Crystal & Symmetry & Case & Functional & Remark & Result \\
\hline
monoclinic Fe$_7$Ti$_3$O$_{15}$ & Cc & - & ML-r2SCAN+U+rVV10 and HSE06 & - & high-frequency relative permittivity 5.8 \\
cubic Ba$_2$ScTaO$_6$ & Fm$\bar{3}$m & Cl$_\text{O}$ defect & ML-HSE06 hybrid DFT & further charges may be stable & (+/0) CTL above the VBM 4.6 eV \\
tetragonal Ti$_5$InTe$_2$Au$_3$ & P4$_2$/mcm & - & ML-HSE06 hybrid DFT & - & estimated E$_{gap}$ 0.0 eV \\
δ-Ni$_2$Si (001) on a trigonal TiTe$_2$ (0001) substrate & - & - & ML-r2SCAN+rVV10 & this method failed a lab check & work of separation W$_{sep}$ 1.2 J m⁻² \\
SeCO3 & R-3c & at 300 K & ML-r2SCAN meta-GGA & - & κ$_L$ (isotopically pure) 2.2 W m⁻¹ K⁻¹ \\
(001) tetragonal BaCoP surface & P4/nmm & - & ML-r2SCAN+rVV10 & - & surface energy 0.3 J m⁻² \\
Zn2Ga4Co3Bi2Rh & R3m & - & ML-r2SCAN+rVV10 & - & bulk modulus B$_0$ 98 GPa \\
tetragonal AgHg$_2$AlS$_4$ & I$\bar{4}$2m & - & ML-r2SCAN and r2SCAN+rVV10 & - & static dielectric constant ε$_0$ 15 \\